{"formula": "gadolinium palladium fluoride (GdPdF2)", "sg": "#63", "xc": "ML-r²SCAN", "reflectivity for light of wavelength 450 nm [%]": 27.7}
{"formula": "Yb7TaHg8Au3 intermetallic", "sg": "#139", "xc": "ML-r²SCAN", "reflectivity for light of wavelength 450 nm [%]": 58.6}
{"formula": "ytterbium thallium cobalt sulfide (Yb4Tl2Co3S8)", "sg": "#5", "xc": "ML-r²SCAN", "reflectivity for light of wavelength 450 nm [%]": 27.6}
{"formula": "Sc2ZrZn3 intermetallic", "sg": "#123", "xc": "ML-r²SCAN", "reflectivity for light of wavelength 450 nm [%]": 48.7}